ML-DFT-r2SCAN predicts that Mg4Ta2O9 (P1) has a static dielectric constant of 14.2.

ML-DFT-r2SCAN predicts that Nb2SbPO10 (Pbca) has a static dielectric constant of 16.6.

ML-DFT-r2SCAN gives V2Cd3P4Pd6O24 (Fmm2) a static dielectric constant of 11.4.

ML-DFT-HSE06 predicts that the calcium zirconium niobium oxide CaZrNb2O8 (C2/c) has a static dielectric constant of 20.1.

ML-DFT-r2SCAN gives the beryllium tin nitride BeSnN2 (Pmc21) a static dielectric constant of 11.5.

ML-r2SCAN+U and HSE06 predicts that the uranium magnesium iron oxide U2MgFeO6 (C2/m) has a static dielectric constant of 21.4.

ML-DFT-r2SCAN gives Li2Pd(TeO4)2 (P-1) a static dielectric constant of 10.1.

ML-DFT-r2SCAN gives La3O4(NO3) (P-1) a static dielectric constant of 14.8.